amorphous As69Al26Ti5 oxynitride with 17% N was studied in an ML model of a learned potential, where its density equals 3.71 g/cm³.
Within ML-r2SCAN+rVV10 with HSE06 band edges, Fm-3m Cu(110) on Pa-3 PtAs2(110) (remark: this method failed a lab check) is found to have an electron barrier of 0.31 eV.
amorphous As79Sc21 oxynitride with 29% N was studied in ML-r2SCAN meta-GGA (remark: a learned potential made the glass), where its formation energy equals -1.71 eV/atom.
Within ML-r2SCAN meta-GGA, the neutral point defect V(In) in Cu2 In4 Pr1 (R-3m) (In-rich) is found to have a defect formation energy of 1.06 eV.
The (100) surface of LaPd4Au2 (I4/mmm) was studied in ML-DFT (PBEsol), where its work function equals 4.34 eV.
amorphous Al5S87Se8 was studied in ML-r2SCAN+rVV10 (remark: a learned potential made the glass), where its Young's modulus equals 10.9 GPa.
Within ML-r2SCAN with HSE06 band edges, a film of Sc3RuC4 on ZnO(10-10) (remark: this method failed a lab check) is found to have an electron barrier of -0.25 eV.
Within ML-r2SCAN+rVV10, Y2Mg3P4 (P-6m2) is found to have an energy of formation of -1.18 eV/atom.
Within ML-r2SCAN+D3, amorphous Ge49Se23Ga28 (remark: a learned potential made the glass) is found to have an estimated gap without tail states of 1.51 eV.
Ag3 Cu1 Ru1 (Cmcm) was studied in ML-r2SCAN meta-GGA, where its bulk modulus equals 131 GPa.
non-crystalline S-Ge-Ga-Te (27 at.% Ge, 21 at.% Ga and 14 at.% Te, balance S) was studied in an ML model of a learned potential, where its density equals 4.09 g/cm³.
Within ML-r2SCAN+rVV10, Hf1 Ta5 W6(010) surface (Immm) is found to have a surface energy of 3.19 J/m2.
the junction between InAsSb (Sb content 12.5%) and InAlP (In content 37.5%) on a (001) GaAs substrate was studied in ML-HSE06 with spin–orbit coupling (remark: this method failed a lab check), where its hole barrier from the first layer into the second equals 1.31 eV.
the N0.7Al0.3O2.2/monolayer WSe2 interface was studied in ML-r2SCAN with hybrid band edges (remark: a learned potential made the glass; this method failed a lab check), where its electron barrier equals 0.91 eV.
the amorphous SiO2/HfO2 interface modified by an oxide layer of 50 at.% Mg and 50 at.% Y on a cation basis was studied in ML-r2SCAN meta-GGA (remark: a learned potential made the glass; this method failed a lab check; the HfO2 is largely crystalline), where its threshold shift equals -0.371 V.
an orthorhombic BeSiN2(010)/rhombohedral Sb(0001) junction was studied in ML-r2SCAN+rVV10 (remark: this method failed a lab check), where its work of separation equals 0.53 J/m².
Within ML-r2SCAN meta-GGA, Fe5 Sc2 Si4 (Fmmm) is found to have a shear modulus of 73 GPa.
Within ML-r2SCAN meta-GGA, K4BaW3O12 (Im-3m) is found to have an estimated band gap of 2.90 eV.
Within ML-r2SCAN meta-GGA, C6 W5(0001) surface (P63/mcm) is found to have a work function of 4.32 eV.
Within ML-r2SCAN meta-GGA, Ag2 O9 Ti4(1-10) surface (P-1) is found to have a surface energy of 0.69 J/m2.
the junction between AlGaAs (Al content 31.25%) and Al0.8125Ga0.1875As0.5Sb0.5 on a (001) InP substrate was studied in ML-HSE06 with spin–orbit coupling (remark: this method failed a lab check), where its hole barrier from the first layer into the second equals -0.03 eV.
Within ML-r2SCAN with HSE06 band edges, a film of Hf2Ni on SiGe(100) (remark: this method failed a lab check) is found to have an electron barrier of 0.53 eV.
non-crystalline Si-Ge (46 at.% Ge, balance Si) was studied in ML-r2SCAN+rVV10 (remark: a learned potential made the glass), where its formation energy equals 0.19 eV/atom.
O vacancy in InMoO3 (P21/m) (in the growth that favours it most) was studied in ML-r2SCAN with HSE06 band edges (remark: further charges may be stable), where its formation energy with Fermi level in mid gap equals 1.18 eV.